Estimates, from a fitted model

# ML-estimated average atomic volume [Å³ per atom]; ML-estimated enthalpy of formation [eV/atom]; ML-estimated thermal conductivity κ [W/mK]
FeCo₁.₂Ni₀.₈Ge (Fm3̄m, no. 225): 11.8, -0.22, 25.0
Br2BP3O12: 13.7, -1.6, 2.76
Ge₆H₅O₈Tb: 13.8, -1.4, 1.87
Li₂MoH₄C₂N₂O₆: 10.8, -1.3, 2.16
BaSr2O3: 18.4, -3.0, 2.73
I₃Nb₁₀S₄₀: 24, -0.68, 1.81
Y2V3: 20, 0.04, 6.0
LuMg₀.₇₅Te₀.₂₅: 26, -0.43, 14.0